Values estimated by a neural network for materials that may not exist (not calculations):

Crystal; Symmetry; Case; Method; Remark; Result
VTe3 in bilayer form; -; -; ML-r2SCAN+rVV10; this method failed a lab check; work of separation 0.378 J/m²
amorphous W–Ti–La–O (16.2 at.% W, 9.6 at.% Ti, 2.6 at.% La and 71.6 at.% O); -; -; ML-r2SCAN with HSE06's shift; "a learned potential made the glass; this method failed a lab check"; predicted Tauc gap 4.08 eV
MoGe2(001)/ZnSe(110) stack; -; -; ML-r2SCAN+rVV10; this method failed a lab check; work of separation 1.31 J/m²
triclinic Sr8CaZnMo2O16(023); P-1; from the bulk band edges; ML-r2SCAN+U; -; ionization energy 5.23 eV
TiTa3C4; Pm-3m; (211) surface; an ML model of the study of adsorption in HSE06+D4 (starting from r2SCAN's structures); -; adsorption energy of H by HSE06+D4 -0.71 eV
cubic Cu3Ga3Zn4(211); Im-3m; -; ML-DFT-r2SCAN; -; surface energy 0.92 J/m2
monoclinic Mg8CdCu8Ag3; P21/m; -; ML-DFT-r2SCAN; -; predicted band gap 0.00 eV
hexagonal Zr5NiBi3; P63/mcm; -; ML-DFT-r2SCAN; without LO-TO splitting; top optical phonon 237 cm-1
largely disordered LaMg/amorphous HfO2 interface, with 2 O/nm² at the interface; -; -; ML-DFT-r2SCAN; a learned potential made the glass; unrelaxed work of separation 3.35 J/m²
PbSn0.5Ti0.5O3/BaSnO3 on SrTiO3(001); -; -; an ML model of a dielectric-dependent hybrid+SOC; this method failed a lab check; electron barrier from the first layer into the second -0.83 eV
Ti4Co3Ir; R-3m; -; ML-DFT-PBEsol; -; bulk modulus 193 GPa
monoclinic SnPoTi6O16; Cm; -; ML-DFT-r2SCAN; -; predicted band gap 2.45 eV
4H-SiC–amorphous Ti0.6Ta0.4O1.89N0.21 interface; -; -; ML-r2SCAN with hybrid band edges; "a learned potential made the glass; this method failed a lab check"; electron barrier -0.33 eV
Ba3Mg3In2Ag8; P2/m; -; ML-DFT-r2SCAN; -; plasma frequency 3.59 eV
Na/β-Ga2O3(-201) interface; -; -; ML-DFT-r2SCAN; -; interface energy -2.64 J/m²
Cmc21 ZrGeTe4(010) on Fd-3m ZnRh2O4(100); -; -; ML-r2SCAN+rVV10; this method failed a lab check; work of separation 1.27 J/m²
monoclinic CuNi2MoO6; P21/c; Cu_Ni–Ni_Cu double antisite, charge: 0; ML-DFT-r2SCAN; -; energy to exchange two nearby atoms 0.26 eV
Pt3Sn(111) on a lithium metasilicate-type Li2SiO3(100) substrate; -; -; ML-r2SCAN+rVV10; this method failed a lab check; work of separation 0.61 J/m²
FeNbInC; P-6m2; -; ML-DFT-r2SCAN; -; plasma frequency 2.64 eV
amorphous FeTiB (atomic ratio Fe:Ti:B = 84:4:12); -; -; ML-DFT-r2SCAN; a learned potential made the glass; density 7.34 g/cm³
CuHf7Zr8O32; I-42m; at 300 K; ML-DFT-r2SCAN; -; isotopically pure lattice thermal conductivity 1.95 W/(m K)
monoclinic ZrMn2Pd8; C2/m; V_Pd⁰ defect, μ_Pd at the Pd-rich limit; ML-DFT-r2SCAN; -; defect formation energy 1.43 eV
orthorhombic C2H8N6NiS2(110); Cmmm; -; ML-DFT-r2SCAN; -; surface energy 0.11 J/m2
Sn3Ga2Sb6; R-3m; Sb migration by the vacancy mechanism, path: the easiest; ML-r2SCAN+rVV10 on a learned potential's paths; -; migration barrier 0.68 eV
amorphous La67Y33 oxide; -; -; ML-r2SCAN with HSE06's shift; "a learned potential made the glass; this method failed a lab check"; predicted Tauc gap 4.97 eV
hexagonal Ba3Ni2IrZn3; P-62m; -; ML-DFT-r2SCAN; -; predicted band gap 0.00 eV
Ca3Au/Ge(100) interface; -; -; ML-r2SCAN with HSE06 band edges; this method failed a lab check; electron barrier 0.22 eV
triclinic Ba6Na6ZnO10; P1; -; ML-r2SCAN+rVV10; -; hole mass 5.1 m_e
Sc5Nb2Ta3Os10; I4/mmm; (112) surface; ML-DFT-r2SCAN; -; surface energy 3.09 J/m2
RuAl(110) on Ta2O5(110) (B-type pentoxide structure); -; -; ML-r2SCAN+rVV10; this method failed a lab check; work of separation 1.33 J/m²
RhPt/amorphous Al2O3 interface; -; -; ML-DFT-r2SCAN; "a learned potential made the glass; this method failed a lab check"; effective work function 5.11 eV
cubic Na8ZrSb4; Fd-3m; at a temperature of 300 K; ML-r2SCAN+rVV10; -; isotopically pure lattice thermal conductivity 1.02 W/(m K)